Estimates from a network trained on simulations for possibly hypothetical materials (not simulated directly).

CsAl₃ZnGaSb₅ (R3), Al self-interstitial, under the most favorable growth conditions for the defect / ML-r2SCAN+rVV10 with HSE06 band edges (remark: further charges may be stable) / formation energy with Fermi level in mid gap: 2.20 eV
Mg3Sb2 (P-3m1), Cu on Mg's site, in the growth that favours it most / ML-r2SCAN+rVV10 with HSE06 band edges (remark: further charges may be stable) / formation energy with Fermi level in mid gap: 0.58 eV
Ca2V2O7 (C2/m), Dy on Ca's site, in the growth that favours it most / ML-r2SCAN with HSE06 band edges (remark: further charges may be stable) / formation energy with Fermi level in mid gap: -0.71 eV
BiSc(BO₃)₂ (R3̄), F substitutional on O, under the most favorable growth conditions for the defect / ML-r2SCAN with HSE06 band edges (remark: further charges may be stable) / formation energy with Fermi level in mid gap: 0.96 eV
Pb₂SbI (R3̄m), H interstitial defect / an ML model of the study of a defect (r2SCAN+rVV10, against HSE06's band edges) (remark: further charges may be stable) / defect's formation energy in mid-gap, under the growth that favours it: 1.46 eV
CaRuO₄ (I4₁/amd), Ca self-interstitial, under the most favorable growth conditions for the defect / ML-r2SCAN with HSE06 band edges (remark: further charges may be stable) / formation energy with Fermi level in mid gap: 2.02 eV
Bi₂Al₄O₉ (Pbam), H interstitial defect, under the most favorable growth conditions for the defect / ML-r2SCAN with HSE06 band edges (remark: further charges may be stable) / formation energy with Fermi level in mid gap: 0.59 eV
Zn₃SeS₂ (P3m1), Br substitutional on S, under the most favorable growth conditions for the defect / ML-r2SCAN+rVV10 with HSE06 band edges (remark: further charges may be stable) / formation energy with Fermi level in mid gap: 0.26 eV
ordered SrZr₀.₅Ti₀.₅O₃ (P4mm), missing Sr atom, under the most favorable growth conditions for the defect / ML-r2SCAN with HSE06 band edges (remark: further charges may be stable) / formation energy with Fermi level in mid gap: 0.93 eV
LaInGeS₄ (P2₁), Al substitutional on Ge, under the most favorable growth conditions for the defect / ML-r2SCAN+rVV10 with HSE06 band edges (remark: further charges may be stable) / formation energy with Fermi level in mid gap: 0.00 eV
Li4AlNbO6 (C2), La on Li's site, in the growth that favours it most / ML-r2SCAN with HSE06 band edges (remark: further charges may be stable) / formation energy with Fermi level in mid gap: -0.24 eV
Sn2O(SO4) (P-421c), interstitial W, in the growth that favours it most / ML-r2SCAN with HSE06 band edges (remark: further charges may be stable) / formation energy with Fermi level in mid gap: 5.97 eV
SrCdS2 (P3m1), Cd on Sr's site, in the growth that favours it most / ML-r2SCAN+rVV10 with HSE06 band edges (remark: further charges may be stable) / formation energy with Fermi level in mid gap: 0.30 eV
Ba₅Ge₂N₆ (C2/c), Sb substitutional on Ge / an ML model of the study of a defect (r2SCAN, against HSE06's band edges) (remark: further charges may be stable) / defect's formation energy in mid-gap, under the growth that favours it: 1.83 eV
NaTaWS₄ (Pmmn), H interstitial defect / an ML model of the study of a defect (r2SCAN+rVV10, against HSE06's band edges) (remark: further charges may be stable) / defect's formation energy in mid-gap, under the growth that favours it: 1.79 eV
ordered Mg₀.₅Zn₀.₅Te (I4̄2d), Mg self-interstitial, under the most favorable growth conditions for the defect / ML-r2SCAN+rVV10 with HSE06 band edges (remark: further charges may be stable) / formation energy with Fermi level in mid gap: 1.87 eV